## Br2 S2 Ta1 (P-1, triclinic)
ML-r²SCAN+rVV10 shifted to the HSE06 gap results
lowest photon energy with direct absorption coefficient α_dir ≥ 1 μm⁻¹: 2.6 eV

## Hg1 O6 Se1 Ta1 (C2, monoclinic)
ML-r²SCAN shifted to the HSE06 gap results
lowest photon energy with direct absorption coefficient α_dir ≥ 1 μm⁻¹: 2.5 eV

## Cd1 F6 Mo1 Na1 (P4mm, tetragonal)
ML-r²SCAN+U shifted to the HSE06 gap results
lowest photon energy with direct absorption coefficient α_dir ≥ 1 μm⁻¹: 4.8 eV

## Cl2 I4 K2 Pt1 (C2/m, monoclinic)
ML-r²SCAN+rVV10 shifted to the HSE06 gap results
lowest photon energy with direct absorption coefficient α_dir ≥ 1 μm⁻¹: 2.0 eV

## K2 Mg1 Ni1 O7 Si2 (P312, trigonal)
ML-r²SCAN+U shifted to the HSE06 gap results
lowest photon energy with direct absorption coefficient α_dir ≥ 1 μm⁻¹: 5.6 eV

## C₁₃H₁₆N₂O₄ (P1, triclinic)
ML-r²SCAN+rVV10 shifted to the HSE06 gap results
lowest photon energy with direct absorption coefficient α_dir ≥ 1 μm⁻¹: 3.8 eV

## C8H7TaO (Cc)
ML-r²SCAN+rVV10 shifted to the HSE06 gap results
lowest photon energy with direct absorption coefficient α_dir ≥ 1 μm⁻¹: 3.9 eV

## CaYbInS4 (Pnma)
ML-r²SCAN+rVV10 shifted to the HSE06 gap results
lowest photon energy with direct absorption coefficient α_dir ≥ 1 μm⁻¹: 2.3 eV

## Cr1 F6 In1 (P-1, triclinic)
ML-r²SCAN+U shifted to the HSE06 gap results
lowest photon energy with direct absorption coefficient α_dir ≥ 1 μm⁻¹: 5.5 eV

## SrZnHgF6 (P312)
ML-r²SCAN+U shifted to the HSE06 gap results
lowest photon energy with direct absorption coefficient α_dir ≥ 1 μm⁻¹: 5.7 eV

## Bi1 I1 S4 Tl2 (Pmmn, orthorhombic)
ML-r²SCAN+rVV10 shifted to the HSE06 gap results
lowest photon energy with direct absorption coefficient α_dir ≥ 1 μm⁻¹: 1.9 eV

## BaCaCu2Gd2O7 (P1)
ML-r²SCAN+U shifted to the HSE06 gap results
lowest photon energy with direct absorption coefficient α_dir ≥ 1 μm⁻¹: 3.1 eV

## Co1 F16 Fe4 Mg1 (Cm, monoclinic)
ML-r²SCAN+U shifted to the HSE06 gap results
lowest photon energy with direct absorption coefficient α_dir ≥ 1 μm⁻¹: 3.7 eV

## F5 Mn1 Na2 (C2/c, monoclinic)
ML-r²SCAN+U shifted to the HSE06 gap results
lowest photon energy with direct absorption coefficient α_dir ≥ 1 μm⁻¹: 4.7 eV

## elpasolite K₂NaInF₆
ML-r²SCAN shifted to the HSE06 gap results
lowest photon energy with direct absorption coefficient α_dir ≥ 1 μm⁻¹: 8.2 eV

## S3 Sc1 (P2₁/c, monoclinic)
ML-r²SCAN+rVV10 shifted to the HSE06 gap results
lowest photon energy with direct absorption coefficient α_dir ≥ 1 μm⁻¹: 2.3 eV

## Mg3Y2UN6 (C2/m)
ML-r²SCAN shifted to the HSE06 gap results
lowest photon energy with direct absorption coefficient α_dir ≥ 1 μm⁻¹: 3.0 eV

## Cl3 K2 Tl1 (Immm, orthorhombic)
ML-r²SCAN shifted to the HSE06 gap + spin-orbit coupling results
lowest photon energy with direct absorption coefficient α_dir ≥ 1 μm⁻¹: 4.3 eV

## H13 In2 K5 Ni1 (Fddd, orthorhombic)
ML-r²SCAN shifted to the HSE06 gap results
lowest photon energy with direct absorption coefficient α_dir ≥ 1 μm⁻¹: 3.8 eV

## C₈H₁₄CaN₄O₈S₂ (P-1, triclinic)
ML-r²SCAN+rVV10 shifted to the HSE06 gap results
lowest photon energy with direct absorption coefficient α_dir ≥ 1 μm⁻¹: 4.3 eV

## Ag1 Rh1 Sb2 Ti2 (Pm, monoclinic)
ML-r²SCAN shifted to the HSE06 gap results
lowest photon energy with direct absorption coefficient α_dir ≥ 1 μm⁻¹: 1.5 eV

## Ba1 S6 Si2 Zn1 (C2/c, monoclinic)
ML-r²SCAN shifted to the HSE06 gap results
lowest photon energy with direct absorption coefficient α_dir ≥ 1 μm⁻¹: 3.8 eV

## Sn18TeH8S2O4 (P1)
ML-r²SCAN+rVV10 shifted to the HSE06 gap results
lowest photon energy with direct absorption coefficient α_dir ≥ 1 μm⁻¹: 1.4 eV

## H10 I3 La1 N1 Pb4 (P-1, triclinic)
ML-r²SCAN+rVV10 shifted to the HSE06 gap results
lowest photon energy with direct absorption coefficient α_dir ≥ 1 μm⁻¹: 2.8 eV

## Be6CuZnO8 (P4/mmm)
ML-r²SCAN shifted to the HSE06 gap results
lowest photon energy with direct absorption coefficient α_dir ≥ 1 μm⁻¹: 3.4 eV

## Mg1 Rb4 S4 Se5 Zr3 (P2₁, monoclinic)
ML-r²SCAN+rVV10 shifted to the HSE06 gap results
lowest photon energy with direct absorption coefficient α_dir ≥ 1 μm⁻¹: 2.3 eV

## Al1 Br6 K2 Li1 (P-3m1, trigonal)
ML-r²SCAN+rVV10 shifted to the HSE06 gap results
lowest photon energy with direct absorption coefficient α_dir ≥ 1 μm⁻¹: 4.9 eV

## Cu1 Li1 O8 P1 Ti2 (R-3, rhombohedral)
ML-r²SCAN shifted to the HSE06 gap results
lowest photon energy with direct absorption coefficient α_dir ≥ 1 μm⁻¹: 3.9 eV

## Se5 Sn2 Sr3 (P-1, triclinic)
ML-r²SCAN+rVV10 shifted to the HSE06 gap results
lowest photon energy with direct absorption coefficient α_dir ≥ 1 μm⁻¹: 1.7 eV

## NaCl (P63mc)
ML-r²SCAN shifted to the HSE06 gap results
lowest photon energy with direct absorption coefficient α_dir ≥ 1 μm⁻¹: 6.2 eV

## Br3 Cd2 Cl4 K3 (Immm, orthorhombic)
ML-r²SCAN+rVV10 shifted to the HSE06 gap results
lowest photon energy with direct absorption coefficient α_dir ≥ 1 μm⁻¹: 4.2 eV

## Ba2 Ho1 O6 Ta1 (C2/m, monoclinic)
ML-r²SCAN shifted to the HSE06 gap results
lowest photon energy with direct absorption coefficient α_dir ≥ 1 μm⁻¹: 5.5 eV